Predictions of a model fitted to DFT for real and hypothetical materials (not simulated directly).

ML-r²SCAN run on LiHoW2O8 [C2/c, No. 15], at T = 300 K finished: isochoric heat capacity per unit volume = 2.60 MJ/(m³ K)
ML-r²SCAN+U run on CuMnPt2O6 [Cmmm], at 300 K finished: isochoric heat capacity per unit volume = 2.82 MJ/(m³ K)
ML-r²SCAN run on Pb2LiReO6 [I4/m, No. 87], at T = 300 K finished: isochoric heat capacity per unit volume = 2.61 MJ/(m³ K)
ML-r²SCAN run on LiVS3 [Cmcm, No. 63], at T = 300 K finished: isochoric heat capacity per unit volume = 2.11 MJ/(m³ K)
ML-r²SCAN+rVV10 run on Rb4MgAs2 [R-3m, No. 166], at T = 300 K finished: isochoric heat capacity per unit volume = 0.98 MJ/(m³ K)
ML-r²SCAN+rVV10 run on Sn10TeSeS8 [Cmc2_1, No. 36], at T = 300 K finished: isochoric heat capacity per unit volume = 1.49 MJ/(m³ K)
ML-r²SCAN+U run on KNaWF6 [P1], at 300 K finished: isochoric heat capacity per unit volume = 2.32 MJ/(m³ K)
ML-r²SCAN run on Sr2AgCuF8 [P-1], at 300 K finished: isochoric heat capacity per unit volume = 2.48 MJ/(m³ K)
ML-r²SCAN run on YVSSe2 [C2/m, No. 12], at T = 300 K finished: isochoric heat capacity per unit volume = 1.79 MJ/(m³ K)
ML-r²SCAN run on Dy3CuGeS7 [P6_3, No. 173], at T = 300 K finished: isochoric heat capacity per unit volume = 1.85 MJ/(m³ K)
ML-r²SCAN+rVV10 run on Al3Ga5B2As10 [Fmm2, No. 42], at T = 300 K finished: isochoric heat capacity per unit volume = 1.77 MJ/(m³ K)
ML-r²SCAN+rVV10 run on KCdAuS2 [P2/c, No. 13], at T = 300 K finished: isochoric heat capacity per unit volume = 1.52 MJ/(m³ K)